Surrogate-model predictions

ML-r²SCAN+rVV10 predicts that a film of hexagonal MnAs (10-10) on tetragonal W2B (101) has a work of separation of 3 J/m².

ML-r²SCAN+rVV10 gives a film of hexagonal NbSe2 (0001) on trigonal CaCd2Sb2 (0001) (remark: this method failed a lab check: work of separation) a work of separation of 0.6 J/m².